Ga5Al (space group Pm-3n) | ML-hybrid DFT (HSE06) | predicted bandgap: 0.00 eV
NaRb7I8 (space group Fm-3m) | ML-hybrid DFT (HSE06) | predicted bandgap: 4.85 eV
trigonal Cu₂TiF₆ (space group P3̄1m) | ML-hybrid DFT (HSE06) | predicted bandgap: 1.68 eV
monoclinic Fr₂KGa₉ (space group Pc) | ML-hybrid DFT (HSE06) | predicted bandgap: 0.44 eV
tetragonal ordered Mg₀.₅Zn₀.₅S (space group P4̄m2) | ML-GW (G0W0@r²SCAN) | predicted bandgap: 4.47 eV
trigonal ZnCa₂F₆ (space group P3̄m1) | ML-hybrid DFT (HSE06) | predicted bandgap: 8.05 eV
ZrZn16AgGeTe16Se3 (space group P-1) | ML-hybrid DFT (HSE06) | predicted bandgap: 0.62 eV
triclinic Na₄Cr₃GaO₈ (space group P1) | ML-hybrid DFT (HSE06) | predicted bandgap: 4.61 eV
orthorhombic SrCa₅Hg₂O₈ (space group Cmmm) | ML-hybrid DFT (HSE06) | predicted bandgap: 2.27 eV
monoclinic Na₂ScInSe₄ (space group P2/c) | ML-hybrid DFT (HSE06) | predicted bandgap: 1.97 eV
tetragonal CsBa₂Ga₂F₁₁ (space group I4/mmm) | ML-hybrid DFT (HSE06) | predicted bandgap: 8.55 eV
orthorhombic Rb₂AgSbTe₄ (space group Fddd) | ML-hybrid DFT (HSE06) | predicted bandgap: 0.76 eV
tetragonal BaCa₂BeO₄ (space group I4̄2m) | ML-hybrid DFT (HSE06) | predicted bandgap: 4.96 eV
monoclinic CaWMoN₄ (space group C2) | ML-hybrid DFT (HSE06) | predicted bandgap: 1.10 eV
K2Ge2Te3 (space group P213) | ML-HSE06+D3 | predicted bandgap: 2.06 eV
monoclinic YTiGeClF₈ (space group Cm) | ML-hybrid DFT (HSE06) | predicted bandgap: 3.98 eV
monoclinic Sr₃RhO₆ (space group C2/m) | ML-hybrid DFT (HSE06) | predicted bandgap: 1.46 eV
orthorhombic ordered Hf₀.₅Ti₀.₅O₂ (space group P2₁2₁2₁) | ML-hybrid DFT (HSE06) | predicted bandgap: 4.59 eV
tetragonal Li₂BaGeN₄ (space group I4̄2m) | ML-hybrid DFT (HSE06) | predicted bandgap: 2.91 eV
ZnV2Ni3Sb3 (space group Ima2) | ML-hybrid DFT (HSE06) | predicted bandgap: 0.14 eV
monoclinic BaAlCN₃ (space group P2₁) | ML-hybrid DFT (HSE06) | predicted bandgap: 4.09 eV
triclinic RbYGe₄S₁₀ (space group P1̄) | ML-hybrid DFT (HSE06) | predicted bandgap: 3.23 eV
tetragonal CaNa₁₆Be₇Ge₈Te₃₂ (space group P4̄) | ML-HSEsol | predicted bandgap: 1.59 eV
triclinic BaNa₂Cu₂Sn₃S₇ (space group P1̄) | ML-hybrid DFT (HSE06) | predicted bandgap: 1.90 eV
tetragonal Mg₂GeS₄ (space group I4̄2m) | ML-hybrid DFT (HSE06) | predicted bandgap: 4.01 eV
rhombohedral SrCa₃Si₆Ge₂N₈ (space group R3̄m) | ML-hybrid DFT (HSE06) | predicted bandgap: 1.59 eV
monoclinic YbPuSi₂O₇ (space group C2) | ML-hybrid DFT (HSE06) | predicted bandgap: 1.38 eV
orthorhombic BaLiTa₇HgO₂₀ (space group Cmcm) | ML-hybrid DFT (HSE06) | predicted bandgap: 4.03 eV
K11Rb6La6Np3S22 (space group P21/c) | ML-hybrid DFT (HSE06) | predicted bandgap: 2.08 eV
orthorhombic LiCd₂GaS₄ (space group Pmn2₁) | ML-hybrid DFT (HSE06) | predicted bandgap: 3.07 eV
PrB12H7N2O7 (space group Pma2) | ML-hybrid DFT (HSE06) (remark: 4f levels left out) | predicted bandgap: 4.50 eV
triclinic Mg₇Zn₂Sb₂Se₆ (space group P1̄) | ML-G0W0 with spin-orbit coupling | predicted bandgap: 1.95 eV